Estimates, from a fitted model

# ML-estimated formation enthalpy [eV/atom]; ML-estimated Debye temperature [K]; ML-estimated bulk modulus [GPa]; ML-estimated thermal conductivity [W/(m K)]
V$_{0.6}$Nb$_{0.4}$O$_2$ (vanadium niobium oxide): -2.73 569 191 3.47
GaAsS3: -0.51 226 22.4 1.81
Rb$_2$TlBr$_6$ (rubidium thallium bromide): -1.18 115 12.5 0.420
CdGaSiO4F: -2.53 463 127 3.57
intermetallic Hg$_{11}$Al$_{10}$: -0.06 149 62 52
RbP (rubidium phosphide): -0.50 187 18.9 1.19
intermetallic BaBi: -1.05 140 29.9 3.83
Y$_2$SrZnO$_5$ (yttrium strontium zinc oxide): -3.28 458 132 2.33
VGe$_2$ (vanadium germanide): -0.17 492 135 10.2
I-42d AsNO: -0.46 348 41.3 11.6
intermetallic Mo$_{0.28}$Pt$_{3.72}$: -0.02 235 273 29.4
Sc0.5Zr0.4F3.5: -4.02 448 66 4.29
TlAgS2: -0.19 169 45.5 1.06
InCl$_3$ (indium chloride): -1.40 166 13.4 1.69
Ni2Ir3: 0.01 392 292 70
NbIn3: -0.09 302 93 5.4
Lu2Ni: -0.37 190 69 5.8
CrAg$_2$SnS$_4$ (chromium silver tin sulfide): -0.51 204 56 0.441
Ta$_9$Ca$_{12}$Cl$_{29}$O$_{20}$: -2.72 251 36.2 1.57
Cu$_{1.41}$Zn$_{0.59}$O (copper zinc oxide): -0.79 264 102 3.00
Hf$_2$N (hafnium nitride): -1.39 349 192 24.9
C2/c SrZn(SiO3)2: -3.02 511 100 2.89
intermetallic HfAl$_{1.72}$Zn$_{1.28}$: -0.45 396 108 43.5
AlH$_4$Al$_3$ (aluminum hydride): -0.03 530 37.6 20.4
Rb$_5$Mo$_{21}$Se$_{23}$ (rubidium molybdenum selenide): -0.74 186 31.9 1.53
ErOF: -4.23 402 145 5.3
Si2Se: -0.30 315 37.8 11.6
LaCCl6: -1.56 187 19.0 1.06
Ag$_2$SnBr$_6$ (silver tin bromide): -0.70 127 17.9 0.458
GdCo$_{0.5}$Mn$_{0.5}$O$_{2.968}$ (gadolinium cobalt manganese oxide): -2.80 412 175 2.61
intermetallic GdPd$_2$: -0.86 233 122 16.8
K$_2$FeF$_4$ (potassium iron fluoride): -2.83 343 48.3 1.84